PdZn in contact with Ga2AsSb (001)
functional: ML-r²SCAN
specific interface energy γ_i: 0.74 J/m²

Pd2Ga on O-terminated diamond(001)
functional: ML-r²SCAN
specific interface energy γ_i: -0.89 J/m²

MoPt2Si3 in contact with GaP (100)
functional: ML-r²SCAN
specific interface energy γ_i: 0.90 J/m²

PdGe in contact with AlGaAs2 (110)
functional: ML-r²SCAN
specific interface energy γ_i: 0.83 J/m²